Machine-learning estimates, not calculations

| Crystal | Method | Remark | Ideal work of separation [J/m²] |
|---|---|---|---|
| CuInO2(11-20)/CsICl2(01-12) | ML-predicted r²SCAN+rVV10 | - | 0.49 |
| Pnma MoGe2(101) on Fm-3m LiCl(100) | ML-predicted r²SCAN+rVV10 | this method failed a lab check: work of separation | 0.61 |
| MnIr(101)/V3Si(100) | ML-predicted r²SCAN+rVV10 | - | 4.49 |
| NiAl(110)/fcc Co(100) | ML-predicted r²SCAN+rVV10 | - | 3.73 |
| Ti3Al(0001)/VNi3(112) | ML-predicted r²SCAN+rVV10 | - | 4.89 |
| NiSb(10-11)/Nb2C(100) | ML-predicted r²SCAN+rVV10 | - | 3.67 |
| I4/mmm MoSi2(001) on C2/m As2Te3(001) | ML-predicted r²SCAN+rVV10 | this method failed a lab check: work of separation | 1.19 |
| Fm-3m CaS(100) on I-4 ZnAl2Se4(100) | ML-predicted r²SCAN+rVV10 | - | 0.25 |
| V3B4(110)/SiC2N4(100) | ML-predicted r²SCAN+rVV10 | this method failed a lab check: work of separation | 1.72 |
| P6/mmm BaAg5(11-21) on P63/mmc Ru(0001) | ML-predicted r²SCAN+rVV10 | - | 2.56 |
| TbZn(110)/bcc W(110) | ML-predicted r²SCAN+rVV10 | - | 3.61 |
| Y2Ti2O7(100)/B(01-12) | ML-predicted r²SCAN+rVV10 | - | 1.86 |
| VB2(10-12)/CoO(100) | ML-predicted r²SCAN+rVV10 | this method failed a lab check: work of separation | 2.53 |
| P42/mnm RuO2(100) on C2/m Ga2O3(100) | ML-predicted r²SCAN+rVV10 | this method failed a lab check: work of separation | 1.09 |
| Ag3Sn(100)/Sr2PdO3(001) | ML-predicted r²SCAN+rVV10 | this method failed a lab check: work of separation | 0.73 |
| Ta3Al2C(110)/GaF3(10-14) | ML-predicted r²SCAN+rVV10 | this method failed a lab check: work of separation | 2.26 |
| LaPb3(110)/ScAl3(111) | ML-predicted r²SCAN+rVV10 | - | 1.5 |
| R-3m CuFeO2(01-12) on F-43m ScNiBi(100) | ML-predicted r²SCAN+rVV10 | - | 1.49 |
| Zn(0001)/Ti3Se4(10-10) | ML-predicted r²SCAN+rVV10 | - | 1.09 |
| P6/mmm YCo5(0001) on R-3m Sr3V2O8(0001) | ML-predicted r²SCAN+rVV10 | this method failed a lab check: work of separation | 0.9 |
| BiOBr(001)/In2S3(001) | ML-predicted r²SCAN+rVV10 | - | 0.32 |
| ZnAs(001)/cubic GeTe(100) | ML-predicted r²SCAN+rVV10 | - | 0.63 |
| Pnma TiB(101) on Fm-3m TiN(100) | ML-predicted r²SCAN+rVV10 | - | 3.01 |
| C2/m BiSe2(100) on Fm-3m MgO(100) | ML-predicted r²SCAN+rVV10 | - | 0.42 |